Estimated by a model fitted to DFT

Fm-3m Rh₂P(100)/Fd-3m ZnGa₂O₄(100) stack by ML-predicted r2SCAN+rVV10 (remark: this method failed a lab check: work of separation) -> work of separation 2.39 J/m²
R-3m RbTbSe₂(11-20)/Fm-3m CaS(100) stack by ML-predicted r2SCAN+rVV10 -> work of separation 0.55 J/m²
Pm-3m ScPt(111)/Pnma NiGe(101) stack by ML-predicted r2SCAN+rVV10 -> work of separation 2.86 J/m²
P63/mmc TiSe(10-10) on Pm-3m HfRu(110) by ML-predicted r2SCAN+rVV10 -> work of separation 2.26 J/m²